These calculated values have been blurred a little, so none is exact

At the approximate HSE06 level, C on O's site next to interstitial Li in monoclinic HfO2 (P21/c) (remark: C_O–Li_i(+5) may not be converged) shows a binding energy (energy cost of separating the pair) for C_O (q = +4) + Li_i (q = +1) -> (C_O-Li_i) (q = +5) of -0.36 eV. According to approximate HSE06, a Ga-on-Zn antisite next to interstitial O in monoclinic IGZO (P2/m) (an ordered alloy) has a binding energy (energy cost of separating the pair) for Ga_Zn (q = +1) + O_i (q = 0) -> (Ga_Zn-O_i) (q = +1) of -0.08 eV. According to approximate HSE06, C on Ga's site next to S on N's site in wurtzite GaN (P63mc) has a binding energy (energy cost of separating the pair) for C_Ga (q = +1) + S_N (q = +1) -> (C_Ga-S_N) (q = +2) of 0.83 eV. According to approximate HSE06, Ge on Al's site next to Ti on Al's site in α-Al2O3 (R-3c) has a binding energy (energy cost of separating the pair) for Ge_Al (q = +1) + Ti_Al (q = +1) -> (Ge_Al-Ti_Al) (q = +2) of -0.26 eV.